According to ML-DFT-r2SCAN, the largely disordered CaNb/a-HfO₂ interface (remark: a learned potential made the glass) has an ideal work of separation with unrelaxed surfaces of 3.5 J/m².
At the ML model of a learned potential level, Mg₀.₃₂Al₀.₂₆Si₀.₂₅Sc₀.₁₇O₁.₄₇ glass shows a density (d) of 2.9 g cm⁻³.
According to an ML model of a dielectric-dependent hybrid + SOC, PbSnO₃/Ba₀.₅Pb₀.₅ZrO₃, pseudomorphic on NdScO₃(001) (remark: this method failed a lab check) has a conduction band offset (second layer relative to the first layer) of 1.1 eV.
According to ML-DFT-r2SCAN, the AgTbSe₂ (1 0 5) surface (I4₁md) (from the bulk band edges) (remark: 4f levels left out) has an ionisation energy of 5.0 eV.
According to ML-r²SCAN with HSE06 band edges, a chlorine dopant on an oxygen site in WLu₂O₆ (P2₁2₁2₁) (remark: further charges may be stable) has an E(+1/0) - E_VBM of 3.9 eV.
According to ML-DD-r²SCANH with spin-orbit coupling, CaMgBa₂As₂F₂ (P4̄m2) has a predicted bandgap energy of 2.7 eV.
According to ML-r²SCAN+rVV10, Ag₄Na₆Br₅Cl₅ (Pbca) has a conduction-band effective mass of 0.4 m_e.
At the ML-DFT-r2SCAN level, the NiNd₂GeO₆ (1 0 0) surface (P2₁/c) shows a surface energy σ of 1.5 J/m².
According to ML-r²SCAN+rVV10, amorphous Si43P29Na28 oxide (remark: a learned potential made the glass) has a formation energy per atom (E_form) of -2.7 eV atom⁻¹.
At the ML-r²SCAN with HSE06's shift level, Bi₀.₄₉Zr₀.₂₆Sr₀.₂₅O₁.₅ glass (remark: a learned potential made the glass; this method failed a lab check) shows a predicted Tauc band gap of 3.4 eV.
According to ML-DFT-HSE06, Sn₃Ga₂La₁₂Te₁₉ (C2/m) has a predicted bandgap energy of 0.8 eV.
At the ML-DFT-r2SCAN level, MoFe₂O₆ (C2/c) shows a conduction-band effective mass of 6 m_e.
At the ML-r²SCAN+D4 level, TiOS (P21/m) shows a shear modulus of 38 GPa.
According to ML-r²SCAN+rVV10, FeNi₃ (110) (Pm3̄m) on Ta₃N₅ (001) (Cmcm) (remark: this method failed a lab check) has a W_sep of 3.1 J/m².
According to ML-r²SCAN+rVV10 with HSE06 band edges, the Zn (0001)/WSSe monolayer (S side down) junction (remark: this method failed a lab check) has a Schottky barrier Φn of 0.4 eV.
According to ML-r²SCAN+rVV10 with HSE06 band edges, the ZrTe₂/MoTe₂ monolayer junction (remark: this method failed a lab check) has a Schottky barrier Φn of 1.2 eV.